Learned estimates of DFT results for known or invented materials (not calculations)

crystal  symmetry  case  theory  remark  result
AuCu3 on AlGaSb2(110)  -  -  ML-r2SCAN with HSE06 band edges  this method failed a lab check  Schottky barrier Φn 0.5 eV
ordered Cs0.25Rb1.75ReF8  Pnma  -  ML-r2SCAN  -  me* 29 m_e
SZnBi  F-43m  bismuth–sulfur anti-site defect pair, charge: 0  ML-r2SCAN  -  formation energy of a close antisite pair 0.6 eV
interface of SrTiO3 with NaTaO3 (substrate: BaSnO3(001))  -  -  an ML model of a dielectric-dependent hybrid + spin-orbit coupling  this method failed a lab check  CBM of NaTaO3 relative to SrTiO3 0.3 eV
Rh2Sn/6H-SiC (0001) stack  -  -  ML-r2SCAN with HSE06 band edges  this method failed a lab check  Schottky barrier Φn 1.2 eV
WO3(N2O4)  P-4  -  ML-HSE06  -  estimated electronic band gap 2.8 eV
Fe75B13Nb12 metallic glass  -  -  ML-r2SCAN  a learned potential made the glass; the modulus is about 15% above a fully relaxed glass's  Young's modulus E 153 GPa
GaMg2CuS4  I-4  -  ML-r2SCAN+rVV10  -  effective hole mass 2.4 m_e